Learned estimates of DFT results

crystal & space group & functional & RMS Fermi velocity [×10⁵ m/s] \\
\hline
GeHfPd$_{4}$Zn$_{2}$ & P4/mmm, #123 & ML-r²SCAN & 6.36 \\